Calculated results with some random noise added

monoclinic HfO2, niobium at a hafnium site paired with zirconium on the hafnium site by approximate HSE06 → equilibrium binding energy at the host's own trapped hole's level 0.23 eV